ML-DD-r²SCANH with spin-orbit coupling predicts that Cu2Mg3S4 (P42/nmc) has a predicted bandgap energy of 3.06 eV.
ML-r²SCAN with HSE06 band edges predicts that the InAs(001)–Pd5B2 interface (remark: this method failed a lab check) has an n-SBH of -0.31 eV.
ML-r²SCAN+rVV10 gives amorphous Sn49In24Ga19Hf8 oxide (remark: a learned potential made the glass) a mass density ρ_m of 6.72 g/cm3.
ML-DFT-r2SCAN gives the (0001) surface of BeTaN2 (R-3m) a work function φ of 3.63 eV.
ML-DFT-r2SCAN predicts that Ta5B6 (Cmmm) has a bulk resistivity at room temperature of 11.4 micro-ohm cm.
ML-DFT-r2SCAN predicts that PbSn3O8 (P3221) (temperature: 300) has an isotropic average of the lattice thermal conductivity tensor at room temperature without isotopic disorder (phonon Boltzmann equation, r2SCAN meta-GGA) of 2.26 W/(m K).
ML-r²SCAN+rVV10 predicts that AgNb2C4 (P3m1) has a ħω_p of 4.06 eV.
an ML model of an optimally tuned hybrid with spin-orbit coupling predicts that Sm2TeS2 (I41md) (remark: 4f levels left out) has a predicted bandgap energy of 2.36 eV.
ML-DFT-r2SCAN gives the (100) surface of Cs4(O2)6Br (Im-3) a surface energy of 0.14 J m⁻².
ML-DFT-r2SCAN predicts that Ag3Au2 (P-1) has a shear modulus μ of 28.7 GPa.
ML-r²SCAN with HSE06's shift gives amorphous Si85Pd9Al6 oxide (remark: a learned potential made the glass; this method failed a lab check) a predicted Tauc bandgap E_g of 4.89 eV.
ML-DFT-HSE06 gives a-Si0.92Sr0.08O1.59N0.22 (remark: a learned potential made the glass) a predicted band gap E_g including band-tail states of 4.80 eV.
ML-r²SCAN with HSE06 band edges predicts that Ti incorporated on the Rh sublattice in Sr2RhTaO6 (I4/m) (remark: further charges may be stable) has a (0/+1) charge transition level above the VBM of 2.52 eV.
ML-r²SCAN+U predicts that LuGdO3 (Pnma) (remark: without LO-TO splitting) has an ω_max(Γ) of 635 1/cm.
ML-DFT-r2SCAN predicts that a-Zr62Fe11Te27 (at.%) (remark: a learned potential made the glass; the modulus is about 15% above a fully relaxed glass's) has a modulus of elasticity in tension of 72 GPa.
ML-r²SCAN+rVV10 gives PbTl2Br2Cl2 (C2/m) a m_h* of 0.74 mₑ.
ML-r²SCAN+rVV10 gives a-(ZnO)0.592(Al2O3)0.225(In2O3)0.183 (remark: a learned potential made the glass) an energy of formation of -2.17 eV per atom.
ML-HSE06 + SOC gives In0.1875Ga0.8125As0.875P0.125/In0.4375Ga0.5625P on GaAs0.6875Sb0.3125(110) (remark: this method failed a lab check) a barrier height for electrons going from In0.1875Ga0.8125As0.875P0.125 to In0.4375Ga0.5625P of 0.27 eV.
ML-r²SCAN+rVV10 predicts that 1L-WSi2N4/Ni(111) has a work of separation without relaxation of 0.51 J m⁻².
an ML model of the study of adsorption in HSE06 (starting from r²SCAN's structures) gives the (100) surface of Zr4Ge3 (I-43d) an energy of adsorption of CO from the Heyd–Scuseria–Ernzerhof (HSE06) functional of -2.68 eV.
ML-r²SCAN+rVV10 predicts that Zr3Zn (Pm-3m) has a predicted bandgap energy of 0.00 eV.
ML-DFT-r2SCAN predicts that Ti3Ga2Si4 (P-3m1) has an E_form of -0.45 eV per atom.
ML-r²SCAN+rVV10 predicts that Ra2Li3TeIO9 (Fm-3m) (remark: without LO-TO splitting) has an ω_max(Γ) of 736 1/cm.
ML-r²SCAN+rVV10 predicts that Rh(111) on Ti-ended Ti5Si3(0001) (Mn5Si3 structure) (remark: this method failed a lab check) has an ideal work of separation (W_sep) of 5.13 J m⁻².
ML-DFT-r2SCAN predicts that CaHgF3 (R3c) has a compression modulus of 56 GPa.
ML-DFT-r2SCAN gives LuAl3O6 (Cmc21) a shear modulus μ of 88 GPa.
ML-DFT-HSE06 gives MgSnTeS6 (P21/m) an ε_∞ of 7.28.
ML-r²SCAN+rVV10 predicts that Ag3Nb2S4 (R-3m) has an E_form of -0.76 eV per atom.
ML-DFT-r2SCAN predicts that AgSnP14 (Pnma) has a shear modulus μ of 15.8 GPa.
ML-r²SCAN+rVV10 gives Rb2NbS3 (P-1) (remark: without LO-TO splitting) an ω_max(Γ) of 468 1/cm.
ML-r²SCAN+rVV10 with HSE06 band edges gives 1L-GaS/HfTe2 (remark: this method failed a lab check) an n-SBH of 1.27 eV.
ML-DFT-r2SCAN predicts that Na2Pd2In (P-3m1) has a compression modulus of 38.9 GPa.